Surrogate-model predictions

monoclinic ZrO2, Ge on Zr's site next to interstitial Mn | estimated HSE06 (remark: shallow levels aren't counted) | location of ε(-2/-3) above the valence band edge: 5.03 eV
wurtzite AlN, substitutional Na on the Al site and substitutional Zr on the Al site on neighbouring sites | surrogate HSE06 | binding energy (positive if they attract) (Na_Al(-2) + Zr_Al(0) → Na_Al–Zr_Al(-2)): 0.27 eV
beta-Si3N4 [P63/m], Zn on Si's site next to interstitial vanadium (V, which isn't a vacancy) | surrogate HSE06 hybrid DFT | Eb (positive if bound) for neutral pair from neutral constituents: 7.02 eV
monoclinic HfO2 [P21/c], nearest-neighbour pair of Ca occupying one Hf site and the Be-on-Hf substitution | estimated HSE06 (remark: shallow levels aren't counted) | thermodynamic charge transition level (-1/-2) from the valence band: 1.41 eV
α-quartz SiO2, C on Si's site next to interstitial N | ML-HSE06 | Fermi-level-dependent binding energy at the valence band's top: 1.08 eV
4H-SiC, substitutional Ni impurity at the Si site paired with a substitutional vanadium impurity at the Si site | surrogate DFT-HSE06 (remark: shallow levels aren't counted) | donor ionization energy (0/+): 2.59 eV
alpha-Al2O3 [R-3c], complex of a beryllium atom occupying an aluminum site and tin at an aluminum site | surrogate HSE06 (remark: shallow levels aren't counted) | depth of the 0/-2 level below the CBM: 1.85 eV
silicon, Mn interstitial beside a V_Si vacancy | surrogate HSE06 | binding energy for all-neutral constituents: 3.11 eV
hexagonal BN, W_B-F_i pair | ML-estimated HSE06 (remark: shallow levels aren't counted) | transition level above valence band (+2/+1): 0.92 eV
Hf0.5Zr0.5O2 in hafnia's polar orthorhombic form, with Hf and Zr in alternate (001) planes, nearest-neighbour pair of substitutional In on the Hf site and substitutional Fe on the Hf site | surrogate HSE06 (remark: shallow levels aren't counted) | -3/-4 thermodynamic level (from VBM): 5.43 eV
wurtzite ZnO [P63mc], N_i defect paired with N substituting for O at nearest-neighbour distance | ML-predicted HSE06 | fixed-charge binding energy (q = +2): 2.23 eV
zinc-blende AlAs [F-43m], nearest-neighbour pair of the Al monovacancy and an extra Cr atom between lattice sites | surrogate HSE06 (remark: shallow levels aren't counted) | transition level above valence band (+1/0): 0.35 eV
diamond (C), complex of a Ca atom occupying a C site and Ge in place of one C atom | surrogate HSE06 | fixed-charge binding energy (q = -1): 0.52 eV
ZnTe, Zr atom at an interstitial site in the 0 charge state, zinc-blende | ML-estimated r2SCAN | migration barrier: 1.39 eV
germanium, substitutional N on the Ge site and a single Cl interstitial on neighbouring sites | surrogate HSE06 | binding energy (positive if they attract) (Fermi level at mid-gap): 1.91 eV
zinc-blende GaAs, K on Ga's site next to interstitial Na | ML-HSE06 (remark: shallow levels aren't counted) | ε(+1/0) above the valence band maximum: 0.2 eV
fluorite CeO2, Cu_i defect next to the Mg-on-Ce substitution | estimated HSE06 (remark: shallow levels aren't counted) | +2/+1 ionization level above the VBM: 0.66 eV
In2O3, -1 state of Fe_In–V_In pair, bixbyite | estimated r2SCAN | energy barrier for diffusion (excluding formation): 2.31 eV